Estimated by a model fitted to DFT

Pt (Fm-3m), Co_Pt–V_Pt complex, fcc by estimated r2SCAN → migration barrier 1.28 eV
alpha-Al2O3, Al vacancy immediately neighbouring interstitial O by surrogate HSE06 (remark: shallow levels aren't counted) → ε(-1/-2) measured down from the conduction band edge 5.7 eV
Ga2O3 (C2/m), N migration by the interstitial mechanism, β-phase, charge -3 by surrogate r2SCAN → migration energy 1.51 eV
monoclinic HfO2 (P21/c), one Mn atom in an interstitial position and the Mg_Hf substitutional defect side by side by ML-HSE06 → binding energy (positive if they attract) (Fermi level at the conduction band's bottom) 0.01 eV